Machine-learning estimates, not calculations

[ML-predicted HSE] 4H-SiC, complex of Co in an interstitial position and a Si-on-C antisite defect (remark: shallow levels aren't counted): transition level above valence band (+3/+2) = 0.16 eV
[ML-estimated HSE] anatase TiO2 (I41/amd, tetragonal), complex of Mn in an interstitial position and substitutional F on the O site (remark: shallow levels aren't counted): transition level above valence band (+6/+5) = 1.09 eV
[ML-predicted HSE] corundum (Al2O3), complex of substitutional W on the Al site and substitutional Ni on the Al site (remark: shallow levels aren't counted): transition level above valence band (-3/-4) = 7.84 eV
[surrogate HSE] low quartz (SiO2), complex of C in an interstitial position and substitutional B on the Si site (remark: shallow levels aren't counted): transition level above valence band (-1/-3) = 6.75 eV
[ML-estimated HSE] wurtzite BeO (P63mc, hexagonal), complex of Co in an interstitial position and substitutional Si on the Be site (remark: shallow levels aren't counted): transition level above valence band (+3/+1) = 4.99 eV
[ML-predicted HSE] monoclinic ZrO2 (P21/c, monoclinic), complex of substitutional Zn on the Zr site and substitutional Ca on the Zr site (remark: shallow levels aren't counted): transition level above valence band (0/-1) = 1.12 eV
[ML-estimated HSE] o-HfO2 (Pca21, orthorhombic), complex of Na in an interstitial position and substitutional N on the O site (remark: shallow levels aren't counted): transition level above valence band (0/-2) = 5.77 eV
[surrogate HSE] monoclinic Ga2O3, complex of a vacant Ga site and substitutional Li on the Ga site (remark: shallow levels aren't counted): transition level above valence band (-2/-3) = 2.31 eV